Surrogate-model predictions for real and hypothetical materials (not simulated directly).

ML-r2SCAN gives MgO3 (Aea2) an electronic polarisability of 3.9 Å³ per formula unit.